Estimates for ideal, clean interfaces

ML-predicted r²SCAN+rVV10 predicts that Cmcm TiSi2(001) on Fm-3m Al(100) has a work of separation of 2.38 J/m². ML-predicted r²SCAN+rVV10 gives a 1T-PtTe2(0001)/L12 ThRh3(111) stack a work of separation of 2.06 J/m².